ML-r2SCAN+U gives CoCr₃U₃Sc₄O₁₈ [Aea2, no. 41] (at 300 K) a lattice thermal conductivity κ_l in the absence of isotopic disorder of 5.9 W/m·K.
ML-r2SCAN predicts that RuB2 [Pnma] has a r2SCAN-BTE orientationally averaged lattice thermal conductivity at room temperature in the isotopically pure limit of 44 W/m·K.
ML-r2SCAN gives Ra₄HSb₃O₁₂ [Im3̄m, no. 229] (at 300 K) a lattice thermal conductivity κ_l in the absence of isotopic disorder of 3.13 W/m·K.
ML-r2SCAN gives BeZn₃Si₂O₈ [R3, no. 146] (at 300 K) a lattice thermal conductivity κ_l in the absence of isotopic disorder of 10.0 W/m·K.
ML-r2SCAN predicts that LiSbO₃ [R3̄, no. 148] has a r2SCAN-BTE orientationally averaged lattice thermal conductivity at room temperature in the isotopically pure limit of 8.0 W/m·K.
ML-r2SCAN+rVV10 predicts that SnGeTe₂ [Pnma, no. 62] (at 300 K) has a lattice thermal conductivity κ_l in the absence of isotopic disorder of 1.24 W/m·K.
ML-r2SCAN gives Pt₃Ni₂O₈ [P6₃mc, no. 186] (temperature: 300) a r2SCAN-BTE orientationally averaged lattice thermal conductivity at room temperature in the isotopically pure limit of 21.3 W/m·K.
ML-r2SCAN gives NdAgP₄N₈ [Pnma, no. 62] (at 300 K) a lattice thermal conductivity κ_l in the absence of isotopic disorder of 6.3 W/m·K.
ML-r2SCAN+U predicts that PtNiBi₂O₆ [R3, no. 146] (at 300 K) has a lattice thermal conductivity κ_l in the absence of isotopic disorder of 4.6 W/m·K.
ML-r2SCAN+U predicts that MnCrIn₂O₆ [R3, no. 146] (at 300 K) has a lattice thermal conductivity κ_l in the absence of isotopic disorder of 11.6 W/m·K.
ML-r2SCAN predicts that SnCa₂O₄ [Imma, no. 74] has a r2SCAN-BTE orientationally averaged lattice thermal conductivity at room temperature in the isotopically pure limit of 12.2 W/m·K.
ML-r2SCAN gives Hf₃Ga₄O₁₂ [P1̄, no. 2] a r2SCAN-BTE orientationally averaged lattice thermal conductivity at room temperature in the isotopically pure limit of 4.1 W/m·K.
ML-r2SCAN gives Be₃Cd₄Si₃O₁₂Te [P4̄3n, no. 218] (at 300 K) a lattice thermal conductivity κ_l in the absence of isotopic disorder of 5.9 W/m·K.
ML-r2SCAN predicts that Mg4SnP2Se3 [I-4m2] (temperature: 300) has a r2SCAN-BTE orientationally averaged lattice thermal conductivity at room temperature in the isotopically pure limit of 15.7 W/m·K.
ML-r2SCAN+rVV10 gives CdMg₆S₅O₂ [C222₁, no. 20] (temperature: 300) a r2SCAN-BTE orientationally averaged lattice thermal conductivity at room temperature in the isotopically pure limit of 5.5 W/m·K.
ML-r2SCAN gives Lu₄Ba₃O₉ [Ccc2, no. 37] (at 300 K) a lattice thermal conductivity κ_l in the absence of isotopic disorder of 2.06 W/m·K.
ML-r2SCAN+rVV10 predicts that CaCdSn₂S₄ [I4̄2m, no. 121] has a r2SCAN-BTE orientationally averaged lattice thermal conductivity at room temperature in the isotopically pure limit of 1.11 W/m·K.
ML-r2SCAN predicts that SrSnP₂O₈ [P3̄, no. 147] (at 300 K) has a lattice thermal conductivity κ_l in the absence of isotopic disorder of 1.63 W/m·K.
ML-r2SCAN predicts that SnBa₂O₃ [P4, no. 75] has a r2SCAN-BTE orientationally averaged lattice thermal conductivity at room temperature in the isotopically pure limit of 1.22 W/m·K.
ML-r2SCAN gives PtBa₄O₆ [R3̄c, no. 167] (at 300 K) a lattice thermal conductivity κ_l in the absence of isotopic disorder of 2.86 W/m·K.
ML-r2SCAN+U gives CuAs₂F₁₂ [P1̄, no. 2] (at 300 K) a lattice thermal conductivity κ_l in the absence of isotopic disorder of 1.42 W/m·K.
ML-r2SCAN predicts that AlNaSi₂O₆ [C2/c, no. 15] (temperature: 300) has a r2SCAN-BTE orientationally averaged lattice thermal conductivity at room temperature in the isotopically pure limit of 9.6 W/m·K.
ML-r2SCAN predicts that W₂Si₃O₁₂ [P3m1, no. 156] has a r2SCAN-BTE orientationally averaged lattice thermal conductivity at room temperature in the isotopically pure limit of 2.79 W/m·K.
ML-r2SCAN gives cubic Ho₂Ge₂O₇ a r2SCAN-BTE orientationally averaged lattice thermal conductivity at room temperature in the isotopically pure limit of 6.1 W/m·K.